Sn₂O₃ (R-3), Te in an interstitial position
functional: an ML model of the study of a defect (r2SCAN+rVV10, against HSE06's band edges)
remark: further charges may be stable
defect formation energy (DFE) with EF at the center of the band gap, under defect-favoring growth conditions: 2.68 eV

As₂S₃ (P-1), Ge-for-S substitution
functional: an ML model of the study of a defect (r2SCAN+rVV10, against HSE06's band edges)
remark: further charges may be stable
defect formation energy (DFE) with EF at the center of the band gap, under defect-favoring growth conditions: 1.90 eV

CsTbZnSe₃ (Cmcm), Fe-for-Zn substitution, in the growth limit that most favours this defect
functional: ML-r2SCAN+rVV10 with HSE06 band edges
remark: further charges may be stable
formation energy with the Fermi level at midgap: 0.20 eV

CdBeS₂ (I-42d), Li-for-Be substitution, in the growth limit that most favours this defect
functional: ML-r2SCAN+rVV10 with HSE06 band edges
remark: further charges may be stable
formation energy with the Fermi level at midgap: 0.06 eV

Er₂HfS₅ (Pnma), H in an interstitial position, in the growth limit that most favours this defect
functional: ML-r2SCAN with HSE06 band edges
remark: further charges may be stable
formation energy with the Fermi level at midgap: 1.42 eV

Cs₄Cd₂PbGe (Amm2), Pb monovacancy, in the growth limit that most favours this defect
functional: ML-r2SCAN with HSE06 band edges
remark: further charges may be stable
formation energy with the Fermi level at midgap: 0.83 eV

CdCa₄S₅ (I-4m2), Cd monovacancy, in the growth limit that most favours this defect
functional: ML-r2SCAN with HSE06 band edges
remark: further charges may be stable
formation energy with the Fermi level at midgap: 1.33 eV

Ba2DyNbO6 (P21/c), Zr on Dy's site, in the growth that favours it most
functional: ML-r2SCAN with HSE06 band edges
remark: further charges may be stable
formation energy with the Fermi level at midgap: -1.74 eV

Bi₂Te₃ (C2/m), Se in an interstitial position
functional: an ML model of the study of a defect (r2SCAN+rVV10, against HSE06's band edges)
remark: further charges may be stable
defect formation energy (DFE) with EF at the center of the band gap, under defect-favoring growth conditions: 1.34 eV

K3Tm2NiAs3O13 (P21/m), Cl on O's site, in the growth that favours it most
functional: ML-r2SCAN with HSE06 band edges
remark: further charges may be stable
formation energy with the Fermi level at midgap: 1.83 eV

Ga4Ti5O16 (C2/m), interstitial O, in the growth that favours it most
functional: ML-r2SCAN with HSE06 band edges
remark: further charges may be stable
formation energy with the Fermi level at midgap: 2.45 eV

BaZrO3 (I4/mcm), Co on Zr's site, in the growth that favours it most
functional: ML-r2SCAN with HSE06 band edges
remark: further charges may be stable
formation energy with the Fermi level at midgap: 0.63 eV

CaIn₂O₄ (Pnma), Ca-on-In antisite, in the growth limit that most favours this defect
functional: ML-r2SCAN with HSE06 band edges
remark: further charges may be stable
formation energy with the Fermi level at midgap: 0.73 eV

ordered HgGeAs₀.₅P₁.₅ (C2), Ni in an interstitial position
functional: an ML model of the study of a defect (r2SCAN, against HSE06's band edges)
remark: further charges may be stable
defect formation energy (DFE) with EF at the center of the band gap, under defect-favoring growth conditions: 1.69 eV

CsKAgNbS4 (C2/c), interstitial Fe
functional: an ML model of the study of a defect (r2SCAN+rVV10, against HSE06's band edges)
remark: further charges may be stable
defect formation energy (DFE) with EF at the center of the band gap, under defect-favoring growth conditions: 2.51 eV

MgBeSi2As4 (I-4), Al on Si's site
functional: an ML model of the study of a defect (r2SCAN, against HSE06's band edges)
remark: further charges may be stable
defect formation energy (DFE) with EF at the center of the band gap, under defect-favoring growth conditions: 0.06 eV

GaS (P6₃/mmc), F-for-S substitution, in the growth limit that most favours this defect
functional: ML-r2SCAN+rVV10 with HSE06 band edges
remark: further charges may be stable
formation energy with the Fermi level at midgap: 1.66 eV

P₂Se₃ (Pnma), Pt-for-P substitution, in the growth limit that most favours this defect
functional: ML-r2SCAN+rVV10 with HSE06 band edges
remark: further charges may be stable
formation energy with the Fermi level at midgap: 0.96 eV

CaB₂O₄ (P6₃), Sn-for-Ca substitution, in the growth limit that most favours this defect
functional: ML-r2SCAN with HSE06 band edges
remark: further charges may be stable
formation energy with the Fermi level at midgap: 1.75 eV

ScBe₃AlC₃ (R3m), C monovacancy, in the growth limit that most favours this defect
functional: ML-r2SCAN with HSE06 band edges
remark: further charges may be stable
formation energy with the Fermi level at midgap: 1.46 eV

SrSi₄O₉ (P-6c2), F-for-O substitution, in the growth limit that most favours this defect
functional: ML-r2SCAN with HSE06 band edges
remark: further charges may be stable
formation energy with the Fermi level at midgap: 0.79 eV

In₂MoO₆ (P4₂/mnm), Nb-for-Mo substitution, in the growth limit that most favours this defect
functional: ML-r2SCAN with HSE06 band edges
remark: further charges may be stable
formation energy with the Fermi level at midgap: 1.69 eV

CsTmS2 (R-3m), Cl on S's site, in the growth that favours it most
functional: ML-r2SCAN+rVV10 with HSE06 band edges
remark: further charges may be stable
formation energy with the Fermi level at midgap: -0.45 eV

Y₂Bi₂As₂Se₃ (P-3m1), Si-for-As substitution, in the growth limit that most favours this defect
functional: ML-r2SCAN with HSE06 band edges
remark: further charges may be stable
formation energy with the Fermi level at midgap: 1.06 eV